According to ML-DFT (r2SCAN), CsAlAs2S5 (space group P4122) has an electronic permittivity of 5.02.
According to ML-r2SCAN+rVV10, P42/nmc ZrO2(001) on Cmcm Sr2Ta2O7(010), fit 2 (remark: this method failed a lab check) has a work of separation of 0.92 J/m².
According to ML-DFT (r2SCAN), the (12-1) surface of BaZn15Si8O32 (space group P1) has a surface energy of 0.88 J/m².
According to ML-r2SCAN+rVV10 with HSE06 band edges, R-3m NaTmS2(10-14) on Fd-3m ZnCr2O4(110) (remark: 4f levels left out) has a valence offset (film less substrate) of 0.77 eV.
According to ML-r2SCAN+rVV10 with HSE06 band edges, N_O in SnPO₃F (tin(II) monofluorophosphate) (space group P2₁/c) (remark: further charges may be stable) has a transition level above valence band (0/-1) of 1.09 eV.
According to ML-r2SCAN+rVV10 with HSE06 band edges, Au(111)/CaO(001) (rock salt structure) has an electron barrier of 3.63 eV.
At the ML-r2SCAN+rVV10 level, the (001) surface plane of CuCr₂F₁₂ (copper chromium fluoride) (space group P-1) shows an ionization energy of 9.03 eV.
At the ML model of a dielectric-dependent hybrid+SOC level, NaSbO3/KTa0.75Sb0.25O3 on SrTiO3(001) (remark: this method failed a lab check) shows a hole barrier from the first layer into the second of -0.32 eV.
According to ML-DFT (r2SCAN), CaZnSn₂S₆ (calcium zinc tin sulfide) (space group P1) (remark: without LO-TO splitting) has a highest zone-center phonon of 370 cm⁻¹.
At the ML-DFT (r2SCAN) level, the (111) surface plane of Y₂BiWO₈ (yttrium bismuth tungsten oxide) (space group Cmmm) shows a surface energy of 0.72 J/m².
At the ML-DFT (r2SCAN) level, the (001) surface plane of As2 Ca1 O4 (space group P2₁/c) shows a surface energy of 0.19 J/m².
At the ML-evGW0 level, CuGaAl₂O₅ (copper gallium aluminum oxide) (space group P2₁/m) shows a predicted band gap of 3.75 eV.